Rough figures, taken from calculations and perturbed at random

## bulk hexagonal BN, complex of substitutional N on the B sublattice and Si in place of one B atom
approximate HSE06 results
remark: the host may rearrange around N_B–Si_B(0)
energy released by the reaction N_B(0) + Si_B(0) → N_B–Si_B(0): 0.49 eV

## zinc-blende InP (F-43m), one Mg atom in place of a host In atom adjacent to P substituting for In
approximate HSE06 results
binding energy in the neutral charge state: 1.66 eV

## monoclinic ZrO2, Si_Zr-Y_Zr complex
approximate HSE06 results
energy released by the reaction Si_Zr(0) + Y_Zr(-1) → Si_Zr–Y_Zr(-1): 0.57 eV

## monoclinic HfO2, niobium in place of one hafnium atom next to strontium at a hafnium site
approximate HSE06 results
remark: the host may rearrange around Sr_Hf(0)
binding energy of the neutral pair: 2.85 eV

## wurtzite GaN, first-neighbour pair formed by C at a site normally held by N and the As_N substitutional defect
approximate HSE06 results
neutral complex dissociation energy: 0.48 eV

## β-Ga2O3 (C2/m), Al substituting for Ga next to substitutional N on the O site
approximate HSE06 results
remark: Al_Ga–N_O(+4) has rearranged away from the named sites; the host may rearrange around Al_Ga–N_O(+4)
pair binding energy at total charge +4: 0.32 eV

## ZnTe (F-43m), P atom occupying a Te site next to a H_i interstitial
approximate HSE06 results
pair binding energy (P_Te(-1) + H_i(+1) → P_Te–H_i(0)): 1.15 eV

## hafnon, HfSiO4, Si on Hf's site next to Ti on Hf's site
approximate HSE06 results
binding energy (positive if they attract) (Si_Hf(0) + Ti_Hf(0) → Si_Hf–Ti_Hf(0)): 0.29 eV